Surrogate-model predictions

surrogate r²SCAN+rVV10 gives orthorhombic Fe3Al2Si4 (021) covered by cubic HoMg (110) an ideal work of separation of 2.93 J/m^2.
surrogate r²SCAN+rVV10 gives cubic Rb2Se (110) covered by orthorhombic LaScO3 (001) an ideal work of separation of 0.71 J/m^2.
surrogate r²SCAN+rVV10 gives tetragonal Bi2O2Se (112) covered by orthorhombic Pd7Se4 (100) (remark: this method failed a lab check: work of separation) an ideal work of separation of 1.21 J/m^2.
surrogate r²SCAN+rVV10 gives cubic HfMo2 (100) covered by cubic Yb (100) an ideal work of separation of 2.74 J/m^2.